Calculated results with some random noise added

crystal & space group & case & theory & remark & result \\
\hline
silicon & - & Au_Si-Sb_Si pair & approximate HSE06 & - & neutral binding energy 0.65 eV \\
4H-SiC & - & B on the C sublattice immediately neighbouring an interstitial F atom & approximate HSE06 & B_C–F_i(+4) may not be converged & pair binding energy (B_C(+1) + F_i(+1) + 2 h⁺ → B_C–F_i(+4)) 2.88 eV \\
BeO & - & F_O–V_O complex [+3], wurtzite & approximate HSE06 & The guest and the vacancy have formal charges of one sign, so they may repel, and be kept together only by the definition & kinetic barrier to long-range diffusion (within the (0 0 1) plane) 2.27 eV \\
wurtzite AlN & - & Zr atom occupying an Al site beside Y in place of one Al atom & approximate HSE06 & - & ε(0/-1) referenced to the valence band edge 4.83 eV \\
hexagonal La2O3 & - & C on La's site & approximate HSE06 & C_La(-3) can rearrange into a lower defect; C_La can rearrange into a lower defect; the host may rearrange around C_La(-3) & transition level above valence band (+1/-3) 3.98 eV \\
polar orthorhombic HfO2 & - & Si(i)(0) & approximate r2SCAN & - & long-range migration barrier (along [0 0 1]) 1.59 eV \\
bixbyite In2O3 & - & Zn on In's site next to Zr on In's site & approximate HSE06 & - & ε(+1/0) referenced to the valence band edge 0.52 eV \\
α-quartz SiO2 & P3221 & C_O-Mg_Si pair & approximate HSE06 & - & transition level below conduction band (-1/-2) 2.66 eV \\
β-Ga2O3 & - & Be_Ga-In_Ga complex & approximate HSE06 & - & transition level above valence band (0/-1) 1.34 eV \\
germanium & - & P_Ge-Sb_Ge pair & approximate HSE06 & - & association energy for P_Ge(+1) + Sb_Ge(+1) → P_Ge–Sb_Ge(+2) -0.89 eV \\
crystalline InGaZnO4, with Ga and Zn ordered in rows & - & Al substituting for Ga paired with Sn at an In site & approximate HSE06 & - & binding energy of the +1 complex -0.46 eV \\
ZrSiO4 & I41/amd & Al substituting for Si as a nearest neighbour of Y on the Zr sublattice & approximate HSE06 & the host may rearrange around Al_Si–Y_Zr(+1) & complex binding energy, Al_Si(+1) + Y_Zr(0) → Al_Si–Y_Zr(+1) 0.09 eV \\